Surrogate-model predictions

tetragonal OsAl2 (001) with a trigonal CaI2 (0001) overlayer | ML-r²SCAN+rVV10 | work of separation 0.2 J/m²
Pmmn RuB2(001) on Fm-3m Li2O(111) | ML-r²SCAN+rVV10 (remark: this method failed a lab check: work of separation) | work of separation 1.5 J/m²
tetragonal Bi2O2Se (101) with a tetragonal MnPt (110) overlayer | ML-r²SCAN+rVV10 (remark: this method failed a lab check: work of separation) | work of separation 1.4 J/m²
hexagonal BaAg5 (11-21) with a cubic Cu (110) overlayer | ML-r²SCAN+rVV10 | work of separation 2.2 J/m²